Neither calculated nor measured, every value below is a machine-learned model's estimate of what the named method would find. Some random noise has been added.

Based on ML-predicted r²SCAN, the segregation energy (best interface site versus semiconductor bulk, negative values favour pile-up) for the NiSi/Ge (111) heterointerface hosting one Sn atom in place of a host Ge atom (remark: an idealized interface) is estimated at -0.5 eV.
At the ML-predicted r2SCAN+rVV10 level, the work of separation after relaxation for the Sn (100)/Mo₂N (100) boundary decorated with a sheet density of 6.0e14 B atoms per cm² (remark: this method has passed no lab check, and failed one on pairs that react) is 1.5 J/m^2.
Method: ML-predicted HSE06; property: binding energy of the complex for neutral defects (positive if bound); structure: the F_O-Zn_Hf complex in HfZrO₄ (Pc, an ordered alloy); value: about 5.34 eV.
For an extra O atom between lattice sites sitting between the SiO₂ film and the Ge (100) surface (remark: an idealized interface; a learned potential made the glass), ML-predicted r²SCAN gives the segregation energy (energy change on moving the dopant from inside the semiconductor to its most stable interface site) as about -0.3 eV.
Q: What is the ML-predicted HSE06 E$_{bind}$ (neutral pair from neutral constituents, energy released on pairing) for a zirconium–aluminum defect pair (Zr$_{\mathrm{i}}$–Al$_{\mathrm{Ge}}$) in zinc blende Si$_{0.5}$Ge$_{0.5}$ (ordered alloy)? A: 1.1 eV.
Applied to Zr<sub>Zn</sub>–B<sub>i</sub> in ZnO (zinc oxide), ML-predicted HSE06 gives the association energy for neutral pair from neutral constituents (> 0 is attractive) as 0.41 eV.
Note on Al₃Sc (111) on rock salt-structured TaN (001) with 0.70 ML of B where the two meet (remark: this method has passed no lab check, and failed one on pairs that react): separation energy per unit area (after relaxation, impurity kept on the side that minimizes the energy) with ML-predicted r2SCAN+rVV10 is 2.5 J/m^2.
Going by ML-predicted r2SCAN+rVV10, the relaxed work of adhesion for a layer of Sn (100) on a substrate of Hf-terminated HfB₂ (0001) with 4.9 atoms of N per square nanometre sandwiched between them (remark: this method has passed no lab check, and failed one on pairs that react) should be 1.9 J/m^2.
At the ML-predicted HSE06 level, the pair binding energy (positive = bound) for neutral defects for Bi on O's site next to Se on O's site in α-quartz SiO2 (P3221) is about 0.2 eV.
Density functional theory with ML-predicted HSE06 puts the association energy (positive means attraction) for neutral defects for a silver–beryllium defect pair (Ag(i)–Be(Si)) in Si-I at about 1.82 eV.
Here the binding energy E_b for neutral defects (positive if bound) for the sodium–chlorine complex (Na_i–Cl_O) in quartz-type GeO2 is given by ML-predicted HSE06 as 0.37 eV.
The ML-predicted r²SCAN functional places the relaxed interfacial work of separation for Cu (001) on TiSi-terminated Ti₅Si₃ (0001) with N at a dose of 8.4e14 cm^-2 between them (remark: not checked against measurements) at 0.9 J/m^2.
Using ML-predicted HSE06, we find that the E_bind (positive means attraction) for neutral pair from neutral constituents for a vacancy of B next to interstitial Ru in cubic BAs (F-43m) is 4.1 eV.
This section concerns a vacancy with four In on neighbouring lattice sites in diamond cubic Si (Fd-3m) with interstitial vanadium attached, whose interstitial detachment energy (cost of moving the added interstitial far from the cluster, all species neutral) in ML-predicted HSE06 is 1.6 eV.
ML-predicted HSE06 predicts the binding energy (positive if they attract) (between neutral defects) for Ag on Ge's site next to interstitial Ni in alpha-quartz GeO2 (P3121) to be 5.2 eV.
